Estimates, from a fitted model

For each compound: ML-estimated thermal conductivity [W/(m K)]; ML-estimated polycrystalline shear modulus [gigapascals]
Ho3SbO7 1.70, 88
Na2BeGeSe4 (I-4, no. 82) 1.46, 13.3
Ca3Re6SnO22 2.41, 30.3
Gd2.98Fe5Pb0.02O12 4.49, 70
HfFeO4 4.82, 78
TiFeSb 11.9, 57
NbO5 2.88, 18.9
KBiS1.99O0.01 0.93, 22.6
K3Eu2Te2SbS4 0.85, 14.2
Hg0.85N0.15Cl 0.369, 8.9
Al0.3In0.7As (F-43m) 7.1, 32.2
ZnH2SeO5 1.99, 25.7
SmNi4P12 7.7, 85
Ho0.05Nd0.95 9.6, 16.5
SrBiCuS3F 0.69, 25.9
Zn(ScTe2)2 1.52, 21.2